Estimates, from a fitted model

# ML-estimated C12 [gigapascals]; ML-estimated bulk modulus [gigapascals]; ML-estimated coefficient of linear thermal expansion [10⁻⁶/K]; ML-estimated formation enthalpy [eV/atom]; ML-estimated volume per atom [Å³]
CTb2PrGe0.1Ga1.9 | 45 81 9.8 -0.67 22.1
Fe1.8Ga0.2O3 (No. 167) | 160 210 9.6 -1.8 10.12
B3S4 | 11 15.4 19.0 -0.46 19.07
Cs3GdF6 | 17 27.4 24.6 -3.5 24.0
Si3Ga | 46 81 7.5 0.02 18.81
MnSnPd | 75 82 12.8 -0.41 19.46
Rb5PtI9 | 8 10.8 40.7 -1.2 44.7
Sr(HO)2 | 29 31.8 14.1 -2.0 11.96
FeTePd | 80 77 15.6 -0.25 17.91
Al0.2Fe0.8F3 (R-3c) | 16 33.8 16.7 -2.8 12.58
CrIrNi (No. 225) | 180 233 10.2 -0.10 12.61
PrCd11 | 37 56 23.7 -0.15 22.3
Mo5GeB2 (I4/mcm) | 160 272 7.7 -0.36 12.70
CsZnF3 | 34 43.3 20.6 -2.9 17.15
YNi2Ga2Si | 77 125 12.2 -0.68 15.43